Estimates from a network trained on simulations for possibly hypothetical materials

compound  space group  method  interband ε_2 at 2 eV
Ba₂SrBi₄  I4/mmm  ML-r2SCAN+rVV10  6.41
BaNbTeO6  P-31c  ML-r2SCAN  1.22
Mg9Sc3Al4Ga8  Pmma  ML-r2SCAN  31.2
Ca₃Zr₂Ga₄  C2/m  ML-r2SCAN  18.4
Au₂TlSb  Cm  ML-r2SCAN  23.8
Li₄C₄Bi  P-3m1  ML-r2SCAN  2.39
Ca2NiIrAl4  Amm2  ML-r2SCAN  9.8
BaYRh4P4  P4/mmm  ML-r2SCAN  12.3
Ga₂₈Co₇SiMo₃Rh₇  I4₁/amd  ML-r2SCAN  21.3
MgAg₇Ga₂Sn₂  Cmmm  ML-r2SCAN  14.6
TiRhPt  P6₃/mmc  ML-r2SCAN  34.3
ScZr₂N₂Te  P6₃/mmc  ML-r2SCAN  13.7